K2Sr2US6 (C2/m) / ML-HSE / estimated band gap 2.41 eV
CdIn4Sb4S (R3m) / ML-HSE / estimated band gap 0.25 eV
HfSeTe (C2/m) / ML-HSE / estimated band gap 0.17 eV
Ba4Cu2O7 (P21/c) / ML-GW (G0W0 from r²SCAN) / estimated band gap 1.84 eV
CsLaCaTe3 (I4/m) / ML-HSE / estimated band gap 2.28 eV
SnCuTe2 (P21/c) / ML-HSE / estimated band gap 0.10 eV
NaZnSnAs (P212121) / ML-HSEsol / estimated band gap 0.64 eV
Zr3Po2 (I4/mmm) / ML-HSE / estimated band gap 0.00 eV
zinc molybdate (P21/c) / ML-HSE / estimated band gap 4.86 eV
LiBSiSe4 (I-4) / ML-HSE / estimated band gap 3.32 eV
Ti47VCoGe47 (Pm) / ML-HSE / estimated band gap 0.00 eV
C20H14MgO10 (P-1) / ML-HSE / estimated band gap 3.46 eV
Gd8Y4Al17Ge3O45N3 (P1) / ML-HSE / estimated band gap 4.51 eV
MgSnTeO6 (P42nm) / ML-DD-r²SCANH with spin-orbit coupling / estimated band gap 4.47 eV
HgTe2O6F2 (P-1) / ML-HSE / estimated band gap 2.76 eV
VMnInSe3 (P1) / ML-HSE / estimated band gap 1.11 eV
CuGeSe2 (I-42d) / ML-HSE / estimated band gap 0.00 eV
hafnium sesquioxide (R-3) / ML-HSE / estimated band gap 0.43 eV
CoNi2Rh (I-4m2) / ML-HSE / estimated band gap 0.00 eV
WGa31In8As16Te8 (Cm) / ML-HSE / estimated band gap 0.24 eV
pentasodium aluminate (P21/c) / ML-HSE / estimated band gap 4.14 eV
ZnB31N32 (Imm2) / ML-HSE / estimated band gap 0.07 eV
CaThO3 (P4/nmm) / ML-HSE / estimated band gap 4.89 eV
silicon tetrafluoride (P-1) / ML-HSE / estimated band gap 9.85 eV